Machine-learning estimates, not calculations

P63/mmc MnSb(10-11) on C2/m Ni3Sn4(20-1) was studied in surrogate r²SCAN+rVV10, where its work of separation equals 2.2 J/m².